orthorhombic Sc5HfAu6 (Immm)
functional: ML-r2SCAN meta-GGA
remark: probably metallic, and in good metals electrons carry most of the heat
minimum lattice thermal conductivity: 0.583 W m⁻¹ K⁻¹